niobium ditelluride(11-20) surface (space group #160) / ML-r²SCAN / r2SCAN-calculated adsorption energy E_ads for NH3 -1.30 eV
Sc3SiS2 (space group Immm), (101) surface / ML-RPBE / adsorption energy of atomic hydrogen at the GGA-RPBE level -0.05 eV